These calculated values have been blurred a little, so none is exact

At the approximate HSE06 level, the C_O-Y_Hf complex in m-HfO2 (remark: C_O–Y_Hf(+5) has rearranged away from the named sites; C_O–Y_Hf(+5) may not be converged; the host may rearrange around C_O(+6); C_O(+6) may not be converged) shows a binding energy (positive if they attract) (C_O(+6) + Y_Hf(-1) → C_O–Y_Hf(+5)) of 1.46 eV.